{"formula": "I4/mmm TiAl3(112) on Ia-3 Lu2O3(110)", "xc": "ML-r2SCAN+rVV10", "remark": "this method failed a lab check", "work of interfacial separation [J m⁻²]": 1.34}
{"formula": "tetragonal Ag2BaGeS4(001) on top of tetragonal CaO2(001), lattice match 2", "xc": "ML-r2SCAN+rVV10", "remark": "this method failed a lab check", "work of interfacial separation [J m⁻²]": 0.39}